Estimates for ideal, clean interfaces

We ran ML-estimated r2SCAN+rVV10 on the interface between Bi(0001) and CaF$_2$(110) (fluorite structure) (remark: this method failed a lab check: a work of adhesion's change between two substrates) and found that its ideal work of separation is 0.2 J m⁻².

When Cmcm BaPd(010) on Fm-3m Na2Te(111) is calculated with ML-estimated r2SCAN+rVV10 (remark: this method failed a lab check: work of separation), the ideal work of separation is 0.5 J m⁻².

When Cd(0001) on Si-ended La2SiO5(010) (X1 oxyorthosilicate structure) is calculated with ML-estimated r2SCAN+rVV10 (remark: this method failed a lab check: a work of adhesion's change between two substrates), the ideal work of separation is 0.4 J m⁻².

When the TaP(103) (I4$_1$md)/W(111) (Im$\bar{3}$m) interface is calculated with ML-estimated r2SCAN+rVV10, the ideal work of separation is 3.6 J m⁻².

We ran ML-estimated r2SCAN+rVV10 on the Te(10$\bar{1}$0) (P3$_1$21)/BaZrN$_2$(001) (P4/nmm) interface and found that its ideal work of separation is 0.6 J m⁻².

We ran ML-estimated r2SCAN+rVV10 on the Ta$_2$N(0001) (P$\bar{3}$1m)/SrPd$_5$(11$\bar{2}$1) (P6/mmm) interface and found that its ideal work of separation is 4.5 J m⁻².

When the K$_2$Pt(111) (Fm$\bar{3}$m)/MgB$_9$N(0001) (R$\bar{3}$m) interface is calculated with ML-estimated r2SCAN+rVV10, the ideal work of separation is 1.5 J m⁻².

We ran ML-estimated r2SCAN+rVV10 on Fm-3m Al(110) on Pm-3m SrMnO3(110) (remark: this method failed a lab check: work of separation) and found that its ideal work of separation is 2.9 J m⁻².

When the PtCoO$_2$(01$\bar{1}$2) (R$\bar{3}$m)/V$_2$GaC(10$\bar{1}$0) (P6$_3$/mmc) interface is calculated with ML-estimated r2SCAN+rVV10, the ideal work of separation is 2.5 J m⁻².

When P-6m2 WC(11-20) on Cmcm ZrGe2(010) is calculated with ML-estimated r2SCAN+rVV10, the ideal work of separation is 3.6 J m⁻².

We ran ML-estimated r2SCAN+rVV10 on the LaTe(100) (Fm$\bar{3}$m)/AlGaAs$_2$(001) (P$\bar{4}$m2) [zincblende (100)] interface (remark: this method failed a lab check: work of separation) and found that its ideal work of separation is 1.2 J m⁻².

When the V$_3$Sn(110) (Pm$\bar{3}$n)/Rb$_2$HgO$_2$(001) (I4/mmm) interface is calculated with ML-estimated r2SCAN+rVV10 (remark: this method failed a lab check: work of separation), the ideal work of separation is 0.4 J m⁻².